Crystal & Symmetry & Case & Functional & Remark & Result \\
\hline
(Pm,Nb)O$_{x}$-inserted amorphous SiO$_{2}$/HfO$_{2}$ (inserted cations: 75% Pm, 25% Nb) & - & - & ML-DFT (r2SCAN) & a learned potential made the glass; this method failed a lab check; the HfO2 is largely crystalline & threshold shift -0.404 V \\
1L-BiOBr contacted by PdBi$_{2}$ & - & - & ML-r²SCAN+rVV10 with HSE06 band edges & this method failed a lab check & electron barrier -0.44 eV \\
Pb(111) on LaAlO3(11−20) (rhombohedral perovskite structure) & - & - & ML-r²SCAN+rVV10 & this method failed a lab check & work of separation 0.52 J/m² \\
β-Al$_{0.75}$In$_{0.25}$GaO$_{3}$/β-(Al$_{0.625}$Ga$_{0.375}$)$_{2}$O$_{3}$ on β-AlIn$_{0.25}$Ga$_{0.75}$O$_{3}$(010) & - & - & an ML model of a dielectric-dependent hybrid + spin-orbit coupling & this method failed a lab check & electron barrier from the first layer into the second 0.81 eV \\
Ti$_{4}$Sn$_{2}$CN & P$\bar{3}$m1 & - & ML-DFT (r2SCAN) & - & formation energy -0.97 eV/atom \\
two-layer TaSe(SeH) & - & - & ML-r²SCAN+rVV10 & this method failed a lab check & work of separation 0.329 J/m² \\
Ba$_{2}$ZnSnSe$_{5}$ (barium zinc tin selenide) & Cmc2$_{1}$ & - & ML-r²SCAN+rVV10 & - & hole mass 1.13 m_e \\
Mg$_{3}$CuPt$_{2}$O$_{8}$ (magnesium copper platinum oxide) & Pnma & - & ML-r²SCAN+rVV10 & - & estimated band gap 1.00 eV \\
Sr$_{5}$Ta$_{4}$O$_{15}$ (strontium tantalum oxide) & P$\bar{3}$m1 & - & ML-DFT (r2SCAN) & without LO-TO splitting & highest zone-center phonon frequency 889 cm-1 \\
Li$_{5}$V$_{12}$O$_{30}$ (lithium vanadium oxide) & C2/m & - & ML-DFT (r2SCAN) & - & shear modulus 46.1 GPa \\
In0.125Al0.6875Ga0.1875N/Al0.1875Ga0.8125N on GaN(10−10) & - & - & ML-HSE06 + spin-orbit coupling & this method failed a lab check & hole barrier from the first layer into the second -0.22 eV \\
La$_{3}$Fe$_{4}$Ge$_{4}$ (lanthanum iron germanide) & Immm & neutral iron vacancy, μ_Fe at the Fe-rich limit & ML-DFT (r2SCAN) & - & formation energy 0.35 eV \\